These calculated values have been blurred a little, so none is exact

HfO2 (Pca21), Sr on Hf's site next to a vacancy of O by approximate HSE06 => (0/-) charge transition level above the VBM 4.15 eV